Neural-network predictions for real and hypothetical materials:

Task: estimate the ML-r²SCAN+rVV10 result for a neutral Te vacancy in RbPr2Ag3Te5 in Cmcm (Te-rich).
Answer: defect formation energy 2.36 eV

Q: What does ML-HSE06 hybrid DFT give for K<sub>3</sub>Rb<sub>4</sub>Gd<sub>3</sub>Hg<sub>2</sub>Po<sub>8</sub> in #4?
A: The electronic permittivity is 6.00.